Estimates for ideal, clean interfaces

When P63mc MgTe(10-10) on R-3m NaHoS2(10-11) is calculated with ML-estimated r2SCAN+rVV10, the separation work is 0.54 J/m².
When a Ta₅B₆(010) (Cmmm)/RuO₂(110) (P4₂/mnm) stack is calculated with ML-estimated r2SCAN+rVV10, the separation work is 3.57 J/m².
When I4/mmm NbPd3(001) on Pnma Sb2Se3(100) is calculated with ML-estimated r2SCAN+rVV10 (remark: this method failed a lab check: work of separation), the separation work is 2.41 J/m².
We ran ML-estimated r2SCAN+rVV10 on a ScGe₂(010) (Cmcm)/NdCd(111) (Pm3̄m) stack and found that its separation work is 2.37 J/m².
When Re(0001) deposited on Al-ended Ti₂AlN(0001) is calculated with ML-estimated r2SCAN+rVV10 (remark: this method has passed no lab check, and failed one on pairs that react), the ideal work of separation (W_sep) is 3.98 J/m².
We ran ML-estimated r2SCAN+rVV10 on a VB₂(101̄2) (P6/mmm)/YNi₂(111) (Fd3̄m) stack and found that its separation work is 3.96 J/m².
We ran ML-estimated r2SCAN+rVV10 on a CaGe₂O₅(010) (P1̄)/Sr₂TiO₄(001) (I4/mmm) stack and found that its separation work is 0.62 J/m².
When Pm-3m LiTl(110) on Pa-3 PdAs2(110) is calculated with ML-estimated r2SCAN+rVV10, the separation work is 1.44 J/m².
When P-6m2 WN(10-12) on Cmc21 Mg2PN3(100) is calculated with ML-estimated r2SCAN+rVV10 (remark: this method failed a lab check: work of separation), the separation work is 2.58 J/m².
We ran ML-estimated r2SCAN+rVV10 on a Ta₂GaC(0001) (P6₃/mmc)/Co₂Si(101) (Pnma) stack and found that its separation work is 5.74 J/m².
We ran ML-estimated r2SCAN+rVV10 on P4/mmm TiAl(101) on P4/mbm KAlF4(102) (remark: this method failed a lab check: work of separation) and found that its separation work is 0.6 J/m².
We ran ML-estimated r2SCAN+rVV10 on P21/c MoO2(010) on Pm-3m LaMg(111) and found that its separation work is 3.39 J/m².
We ran ML-estimated r2SCAN+rVV10 on an YNiSb(110) (F4̄3m)/ZrS₃(001) (P2₁/m) stack and found that its separation work is 1.21 J/m².
We ran ML-estimated r2SCAN+rVV10 on P6/mmm LaCu2(0001) on Pm-3m TmIn3(111) and found that its separation work is 2.24 J/m².
We ran ML-estimated r2SCAN+rVV10 on a KNbO₃(100) (Amm2)/CdS(100) (F4̄3m) stack and found that its separation work is 1.01 J/m².
We ran ML-estimated r2SCAN+rVV10 on C2/m Nb2Se(001) on Fm-3m HfC(100) and found that its separation work is 1.67 J/m².